# Output of a DFT surrogate for real and hypothetical materials (not calculations)

When the Pt (111)/LiNbO3 (11−20) (lithium niobate structure) interface is calculated with ML-r²SCAN+rVV10 with HSE06 band edges, the Ec − EF at the interface is 1.52 eV.
When antisite Cu on the Hf sublattice in Hf2CuO5 in Pnma is calculated with ML-DFT-HSE06 (remark: further charges may be stable), the trap level Et − Ev (1+/0) is 0.12 eV.
We ran ML-r²SCAN+rVV10 on Al/Ga site exchange in AlGaAg2Te4 in I-4 (charge: 0) and found that its formation energy of a close antisite pair is 0.05 eV.
We ran ML-DFT-r2SCAN on MgAlTaO5 in P21/c and found that its total (electronic + ionic) dielectric constant is 13.6.
When Cd3CoGa2As3S3 in R-3 is calculated with ML-DFT-r2SCAN, the bulk elastic modulus is 66 GPa.
When Mo2Ba3O6N2 in R-3m is calculated with ML-DFT-r2SCAN, the hole effective mass mh* is 4.7 mₑ.
When GaLu3O6 (0 1 0) in Cmc21 is calculated with ML-DFT-r2SCAN, the E_vac − E_VBM is 6.45 eV.
We ran ML-r²SCAN with HSE06 band edges on a vanadium substitutional on Si in orthorhombic ruthenium sesquisilicide (remark: further charges may be stable) and found that its acceptor ionization energy (0/1−) is 0.61 eV.
When Si on Al's site in Be5Al7AsSe14 in P3221 is calculated with an ML model of the study of a defect (r²SCAN+rVV10, against HSE06's band edges) (remark: further charges may be stable), the E_form (mid-gap Fermi level, growth conditions favoring the defect) is 0.86 eV.
When InAlAs (In content 6.25%)/AlAsSb (Sb content 12.5%) on a (110) InAs substrate is calculated with ML-HSE06 + spin-orbit coupling (remark: this method failed a lab check), the CBO (AlAs0.875Sb0.125 − In0.0625Al0.9375As) is 0.07 eV.
We ran ML-DFT-r2SCAN on the crystalline HfAlC2/Al2O3 interface, with 4.5 interfacial O atoms per nm² (remark: a learned potential made the glass; this method failed a lab check) and found that its effective work function (EWF) is 3.78 eV.
When the MoTl/ZrO2 interface is calculated with ML-DFT-r2SCAN (remark: a learned potential made the glass; this method failed a lab check), the effective work function (EWF) is 4.03 eV.